Surrogate-model predictions

ML-estimated r²SCAN+rVV10 gives P-6m2 NbN(10-12) on Fm-3m GeTe(110) (remark: this method failed a lab check: work of separation) a work of separation per unit area of 2.43 J/m^2. ML-estimated r²SCAN+rVV10 gives Ir3Si (101) [I4/mcm]/TeO3 (01-12) [R-3c] (remark: this method failed a lab check: work of separation) a work of separation per unit area of 3.15 J/m^2. ML-estimated r²SCAN+rVV10 predicts that P42/mnm TaO2(100) on C2/c Cu6Sn5(100) has a work of separation per unit area of 0.62 J/m^2. ML-estimated r²SCAN+rVV10 predicts that ZrRu (110) [Pm-3m]/ScS (100) [Fm-3m] has a work of separation per unit area of 2 J/m^2. ML-estimated r²SCAN+rVV10 gives W (110) [Pm-3n]/MgCu2 (100) [Fd-3m] a work of separation per unit area of 3.82 J/m^2. ML-estimated r²SCAN+rVV10 gives Ir2P (100) [Fm-3m]/Zr2InN (0001) [P6_3/mmc] a work of separation per unit area of 6.49 J/m^2. ML-estimated r²SCAN+rVV10 predicts that ScAlN2 (010) [Pmc2_1] [wurtzite (10-10)]/OsSi (100) [P2_13] has a work of separation per unit area of 2.59 J/m^2. ML-estimated r²SCAN+rVV10 gives a film of CoAl (110) on berlinite-structured GaPO4 (01−12) (remark: this method failed a lab check: a work of adhesion's change between two substrates) an interface separation energy of 1.24 J/m^2.